## In0.9375Ga0.0625As/In0.6875Al0.125Ga0.1875As on Al0.1875Ga0.8125Sb(001)
ML-HSE06+SOC results
remark: this method failed a lab check
hole barrier from the first layer into the second: -0.02 eV

## CdSSe (Se fraction 0.3125)/GaSb heterostructure grown on InP(001)
ML-HSE06+SOC results
remark: this method failed a lab check
hole barrier from the first layer into the second: -1.92 eV

## Zn0.5Cd0.5Se0.125Te0.875/InAlSb (In fraction 0.125) heterostructure grown on InP0.5625Sb0.4375(110)
ML-HSE06+SOC results
remark: this method failed a lab check
hole barrier from the first layer into the second: -0.50 eV

## CdSe/InAs heterostructure grown on GaSb(110)
ML-HSE06+SOC results
remark: this method failed a lab check
hole barrier from the first layer into the second: -0.82 eV